Ir(001) on WO3(010) (monoclinic tungsten trioxide structure) | ML-r²SCAN+rVV10 with HSE06 band edges | electron Schottky barrier 0.05 eV